Surrogate-model predictions for real and hypothetical materials (not simulated directly).

ML-r2SCAN meta-GGA run on Ca2TeBO6 in Imm2 finished: shear modulus = 47.5 GPa